Estimated by a model fitted to DFT

zinc-blende gallium phosphide [F-43m], P monovacancy paired with a substitutional Se impurity at the P site; surrogate HSE06 (remark: shallow levels aren't counted); transition level ε(0/-) measured down from the CBM 0.48 eV
monoclinic hafnium oxide [P2_1/c], Li at an interstitial site paired with H at an interstitial site; estimated HSE06 (remark: shallow levels aren't counted); transition level ε(2+/0) measured down from the CBM 1.98 eV
hexagonal boron nitride, substitutional Ba impurity at the B site paired with a substitutional As impurity at the B site; ML-estimated HSE06 (remark: shallow levels aren't counted); transition level ε(0/-) measured down from the CBM 2.02 eV